Surrogate-model predictions

{"compound": "rhombohedral GeSb2Te4(0001) with a cubic Li2O(111) overlayer", "method": "surrogate r2SCAN+rVV10", "work of separation [J/m²]": 0.31}
{"compound": "cubic K2SnCl6(110) with a tetragonal Gd2BiO2(001) overlayer", "method": "surrogate r2SCAN+rVV10", "remark": "this method failed a lab check: work of separation", "work of separation [J/m²]": 2.23}
{"compound": "Pm-3m ThTe(111) on Fm-3m Co2FeSi(100)", "method": "surrogate r2SCAN+rVV10", "work of separation [J/m²]": 3.65}
{"compound": "orthorhombic BaI2(101) with a monoclinic NbSe3(001) overlayer", "method": "surrogate r2SCAN+rVV10", "remark": "this method failed a lab check: work of separation", "work of separation [J/m²]": 0.24}
{"compound": "trigonal Ti2O(10-10) with an orthorhombic CuSe2(010) overlayer", "method": "surrogate r2SCAN+rVV10", "work of separation [J/m²]": 4.65}
{"compound": "cubic Na2Se(111) with a hexagonal Sc5Ge3(0001) overlayer", "method": "surrogate r2SCAN+rVV10", "remark": "this method failed a lab check: work of separation", "work of separation [J/m²]": 1.12}
{"compound": "P41212 Ti5Si4(100) on I41md TaAs(101)", "method": "surrogate r2SCAN+rVV10", "work of separation [J/m²]": 3.4}
{"compound": "P63/mmc C(0001) on Fm-3m Na2Te(110)", "method": "surrogate r2SCAN+rVV10", "remark": "this method failed a lab check: work of separation", "work of separation [J/m²]": 0.22}